Machine-learning estimates, not calculations

compound  theory  remark  work of separation [J/m²]
orthorhombic Ti3B4(001) on top of orthorhombic FeAs2(001)  surrogate r²SCAN+rVV10  this method failed a lab check: work of separation  3.06
Na(110) on Y-ended YB2(11−21) (aluminium diboride structure)  surrogate r²SCAN+rVV10  this method has passed no lab check, and failed one on pairs that react  0.79
Pd(111)/Ta2B(101) interface  surrogate r²SCAN+rVV10  this method has passed no lab check, and failed one on pairs that react  4.91
cubic Al(110) on top of cubic ScS(100)  surrogate r²SCAN+rVV10  -  0.93
tetragonal MoO2(100) on top of monoclinic Te2O5(100)  surrogate r²SCAN+rVV10  this method failed a lab check: work of separation  1.67
hexagonal Hf5Si3(0001) on top of hexagonal Si3N4(0001)  surrogate r²SCAN+rVV10  this method failed a lab check: work of separation  4.19
cubic Pd16S7(110) on top of hexagonal Ti2GaN(0001)  surrogate r²SCAN+rVV10  -  4.69
Fm-3m TiC(100) on R3c Ag3AsS3(11-20)  surrogate r²SCAN+rVV10  this method failed a lab check: work of separation  1.02
Fd-3m Pd13Te3(100) on Im-3m Mo(100)  surrogate r²SCAN+rVV10  -  4.99
cubic ZnAl2O4(100) on top of orthorhombic Sb2Se3(100)  surrogate r²SCAN+rVV10  -  0.62
R-3c Zr3O(10-11) on Fm-3m La(100)  surrogate r²SCAN+rVV10  -  2.31
P-3m1 Co2AlSi2(0001) on Cmcm La3TaO7(110)  surrogate r²SCAN+rVV10  this method failed a lab check: work of separation  1.54
I41md NbAs(101) on I-42d AgGaTe2(103)  surrogate r²SCAN+rVV10  this method failed a lab check: work of separation  1.65
cubic Cr3Si(100) on top of cubic Pt(111)  surrogate r²SCAN+rVV10  -  4.9
TaN(11-20) (P-6m2) on top of hexagonal Pd2Ge(11-21)  surrogate r²SCAN+rVV10  -  3.18
cubic LaZn(100) on top of cubic LaPb3(100)  surrogate r²SCAN+rVV10  -  1.89
cubic V3Si(110) on top of hexagonal Ti2GaN(10-11)  surrogate r²SCAN+rVV10  -  3.6
tetragonal CuAl2(110) on top of orthorhombic Cu3Sn(100)  surrogate r²SCAN+rVV10  -  2.29
tetragonal Ti5Te4(100) on top of orthorhombic BiTi8O7(010)  surrogate r²SCAN+rVV10  -  0.63
orthorhombic Hf3AlN(021) on top of rhombohedral KDyS2(10-14)  surrogate r²SCAN+rVV10  this method failed a lab check: work of separation  1.5
hexagonal Ti3Al(10-10) on top of tetragonal Pt3Ge(211)  surrogate r²SCAN+rVV10  -  5.34
cubic YSb(100) on top of orthorhombic PtSi(100)  surrogate r²SCAN+rVV10  -  1.59
cubic NbIr3(110) on top of orthorhombic Sr3Sn2O7(100)  surrogate r²SCAN+rVV10  this method failed a lab check: work of separation  1.41
I4/mmm TaNi2(110) on P-3m1 Mg3Sb2(0001)  surrogate r²SCAN+rVV10  this method failed a lab check: work of separation  2.14